La₄AsPtSi₂ in P2/m, monoclinic was studied in ML-r2SCAN+rVV10, where its C13 equals 51 GPa. Rb₈OBr₃Cl₃ in R-3m, rhombohedral was studied in ML-r2SCAN + spin-orbit coupling, where its VB spin splitting equals 0.00 meV. Pd₂Fe₂O₇ in Fd-3m, cubic (at 300 kelvin) was studied in ML-DFT (r2SCAN), where its thermal-conductivity-weighted median phonon group velocity equals 3.91 km/s. Within ML-DFT (r2SCAN), Cd₂Ge₂As₃P in C2, monoclinic is found to have an infrared intensity IIR of the strongest IR-active phonon of 332 km/mol. Within ML-r2SCAN+rVV10, LiSc₂PTe₂ in P-3m1, trigonal is found to have an E_coh of 4.56 eV atom⁻¹. an In₀.₁₈₇₅Al₀.₁₂₅Ga₀.₆₈₇₅As₀.₈₁₂₅P₀.₁₈₇₅/AlSb heterostructure on a (001) GaP₀.₇₅Sb₀.₂₅ substrate was studied in ML-HSE06 + spin-orbit coupling, where its estimated band gap of AlSb equals 0.68 eV. Pb₂AcBr₂F₅ in P6₃/mmc, hexagonal was studied in ML-r2SCAN+rVV10, where its volume equals 20.0 Å³ per atom. MgPd₂Sn₂ in Imm2, orthorhombic was studied in ML-DFT (r2SCAN), where its density of states at the Fermi level equals 0.312 per eV per atom.